Neural-network predictions for real and hypothetical materials (not simulated directly).

rhombohedral KBa3Pt8(10-10) slab (space group R3m, No. 160) by ML-RPBE => RPBE ΔE_ads(*N) 0.41 eV